Estimates, from a fitted model

Table. ML-estimated average atomic volume [Å³].
Cr2P4Ca3O16, 12.09
K2Na2SiO4, 14.84
ScInN, 15.92
Hf2Ni3S2, 14.53
PbRh2Ni2, 14.36
Cr2LiK3O8, 15.73
rhenium hexafluoride, 14.58
ZnTl2I3, 36.8
Mg3WO6, 10.55
GaSr2SbO6, 12.14
YBaKGe2O7, 15.91
Sb2SNBr11, 32.7
TlAuI4O12, 15.98
PrH7Si2SeO8, 11.12
Cs2Fe2AsRh4, 22.6
Na2Bi2CuSi4O12F2 (P21/c), 12.96
Cs7NbIn3P5, 35.9
MnTlH2SF4, 14.65
Hg0.97Cd0.03Te, 33.6
InH8O4N4 (P212121), 9.19
Cs1.6Rb0.4PdC2, 28.9
CuPHO3 (P21/c), 11.44
Ca3Tl12Sn3Bi2Te18, 33.0
SrCa4Sb4Cd2O2, 24.1
Li2CuTi2O6, 10.17
BaPNb3, 21.3
Ce3As5Pd6, 18.77
AgSbCO2F3, 14.69
Mo18Sc5O28, 11.49
BeBaAsO4F, 13.27
ZnH6Ta4I2N2, 14.80
Ba4Fe2S4F5 (I4/m), 20.5